Estimates for ideal, clean interfaces

film of α-Al(111) on cubic YPd₃(100)
functional: ML-estimated r2SCAN+rVV10
work of separation: 4 J/m²

Pm-3m NiAl(111) on P63/mmc Nd(0001)
functional: ML-estimated r2SCAN+rVV10
work of separation: 3.2 J/m²

film of hexagonal VB₂(10-11) on cubic MgSe(100)
functional: ML-estimated r2SCAN+rVV10
remark: this method failed a lab check: work of separation
work of separation: 0.8 J/m²

film of B2 TbMg(100) on cubic LiBr(110)
functional: ML-estimated r2SCAN+rVV10
remark: this method failed a lab check: work of separation
work of separation: 0.8 J/m²

film of hexagonal YGa₂(10-11) on hexagonal CaAgAs(10-10)
functional: ML-estimated r2SCAN+rVV10
remark: this method failed a lab check: work of separation
work of separation: 1.9 J/m²

film of tetragonal Zr₂Ni(110) on pyrite-type PdSb₂(100)
functional: ML-estimated r2SCAN+rVV10
work of separation: 3 J/m²

I4/mmm VNi3(101) on Pm-3m PbTiO3(110)
functional: ML-estimated r2SCAN+rVV10
remark: this method failed a lab check: work of separation
work of separation: 3 J/m²

film of tetragonal TiH₂(112) on hexagonal MoTe₂(0001)
functional: ML-estimated r2SCAN+rVV10
remark: this method failed a lab check: work of separation
work of separation: 1 J/m²

film of post-perovskite CaPtO₃(110) on cubic C(100)
functional: ML-estimated r2SCAN+rVV10
work of separation: 3.5 J/m²

Fd-3m YRh2(111) on P-3m1 Ni2In3(10-10)
functional: ML-estimated r2SCAN+rVV10
work of separation: 3.3 J/m²

Pm-3m NiAl(110) on Fm-3m NaBr(110)
functional: ML-estimated r2SCAN+rVV10
remark: this method failed a lab check: work of separation
work of separation: 0.5 J/m²

film of Ce(111) on HfGeO₄(112) (scheelite structure)
functional: ML-estimated r2SCAN+rVV10
remark: this method failed a lab check: a work of adhesion's change between two substrates
work of separation: 3 J/m²

Fd-3m C(111) on Fm-3m K2S(111)
functional: ML-estimated r2SCAN+rVV10
work of separation: 0.7 J/m²

P42/mnm RuO2(100) on P63/mmc Hf(0001)
functional: ML-estimated r2SCAN+rVV10
work of separation: 6.5 J/m²

P6/mmm ThNi2(10-11) on P42/mnm CoF2(100)
functional: ML-estimated r2SCAN+rVV10
remark: this method failed a lab check: work of separation
work of separation: 1.9 J/m²

Im-3m V(110) on P4/mmm TiAl(101)
functional: ML-estimated r2SCAN+rVV10
work of separation: 4.5 J/m²